Predictions of a model fitted to DFT for known or invented materials (not simulated directly)

Q: What does ML-r2SCAN give for BeCaBaO3 in P2_1/c, #14?
A: The density is 4.67 g/cm³.